Wherever a method is named below, the value is a machine-learned estimate of what it would give, not a calculation or measurement. Some random noise has been added.

When a complex of a substitutional F impurity at the O site and a substitutional Cr impurity at the Ti site in rutile (TiO₂) is treated with surrogate DFT-HSE06, the binding energy for neutral defects (positive = bound) is 3.09 eV.
Q: What is the surrogate DFT-HSE06 pairing energy for neutral pair from neutral constituents (> 0 is attractive) for an interstitial Nb atom neighboring an interstitial Cu atom in zinc-blende indium(III) phosphide? A: 0.11 eV.
Modelling the iron–copper complex (Fe_Sn–Cu_Sn) in α-SnO (P4/nmm) with surrogate DFT-HSE06, one finds that the complex binding energy (neutral pair from neutral constituents, energy cost of separating the pair) is 0.0 eV.
In this work, the binding energy (positive if they attract) (between neutral defects) for Sn incorporated on the Mo sublattice next to Co incorporated on the Mo sublattice in 2H-molybdenum disulfide (P6<sub>3</sub>/mmc, #194) at the surrogate DFT-HSE06 level is 0.2 eV.
Method: surrogate DFT-HSE06; property: binding energy (positive if they attract) (between neutral defects); structure: carbon replacing gallium complexed with antimony replacing nitrogen in alpha-gallium(III) nitride; value: about 1.8 eV.
For a system consisting of the S_i–Sr_Al center in zincblende aluminum arsenide, the surrogate DFT-HSE06 pair binding energy for neutral defects (positive = bound) is 0.8 eV.
The surrogate DFT-HSE06 value of the pair binding energy for neutral defects (energy cost of separating the pair) for H on O's site next to interstitial Mn in theta-Al2O3 (C2/m) is 2.85 eV.
The surrogate DFT-HSE06 data give the pair binding energy (neutral defects, > 0 is attractive) for interstitial Fe neighboring a substitutional O impurity at the N site in wurtzite gallium mononitride (P6<sub>3</sub>mc) as 0.4 eV.
When Hf at an interstitial site adjacent to H on the O site in cassiterite (SnO2) is treated with surrogate DFT-HSE06, the pair binding energy (neutral defects, > 0 is attractive) is 0.74 eV.
The surrogate DFT-HSE06 value of the binding energy (cost of moving the two defects far apart, all species neutral) for the 1NN complex of an added F atom on top of the layer with Mn substituting for W in single-layer WSe2 is about 1.5 eV.
For the association energy for neutral pair from neutral constituents (> 0 is attractive) of Cr on Al's site next to P on N's site in wurtzite AlN (P63mc), surrogate DFT-HSE06 yields 1.5 eV.
[surrogate DFT-HSE06] The complex binding energy (energy released on pairing) for neutral pair from neutral constituents for Sb on O's site next to interstitial Au in rutile GeO2 (P42/mnm) is 0.80 eV.
The pairing energy (neutral pair from neutral constituents, > 0 is attractive) obtained with surrogate DFT-HSE06 for the (Ni_i + Zn_i) complex in hafnon (hafnium silicate) is 0.7 eV.
For the Ba_Ga–O_N complex in alpha-GaN, we find the surrogate DFT-HSE06 binding energy (positive if they attract) (between neutral defects) to be about 4.0 eV.
Applied to P on S's site next to interstitial Fe in 2H-MoS2 (P63/mmc), surrogate DFT-HSE06 gives the binding energy (positive if they attract) (between neutral defects) as about 1.3 eV.
For a Ni–Cr defect pair (Ni<sub>Zn</sub>–Cr<sub>i</sub>) in cubic zinc telluride (F-43m), the pair binding energy for neutral defects (positive if bound) at the surrogate DFT-HSE06 level of theory is about 1.8 eV.
